All values below are estimates from a machine-learned model of what the named method would give, not calculations or measurements. Some random noise has been added.

Density functional theory with ML-HSE06 puts the binding energy (cost of moving the two defects far apart, all species neutral) for one C atom in an interstitial position in the first coordination shell of Pd at a site normally held by Ge in germanium at 1.23 eV.
Evaluating the pair binding energy for one N atom in an interstitial position adjacent to substitutional Ru on the Ge site in SiGe, ordered as zinc blende (the real alloy is random) (remark: all defects neutral) with ML-HSE06 gives 1.3 eV.
The ML-HSE06 prediction for the interstitial binding energy (relative to the existing neutral cluster and a distant neutral interstitial, positive if bound) of the H interstitial attached to a monovacancy with three S substituted in its first shell in germanium is 2.2 eV.
Within ML-HSE06, the pair dissociation energy (energy needed to split the neutral pair into isolated neutral defects) for H at a site normally held by Ge in the first coordination shell of an interstitial Ru atom in SiGe (F-43m) comes to about 3.41 eV.
Note that the ML-HSE06 pairing energy (isolated neutral defects minus neutral pair, positive if bound) for the first-neighbour pair formed by Br on the Si sublattice and the Be-on-Ge substitution in SiGe, ordered as zinc blende (the real alloy is random) is 2.6 eV.
Q: What is the ML-HSE06 pair binding strength (energy by which the neutral pair lies below its separate neutral constituents) for an extra Li atom between lattice sites directly beside a substitutional In atom in Si (Fd-3m)? A: 1.4 eV.
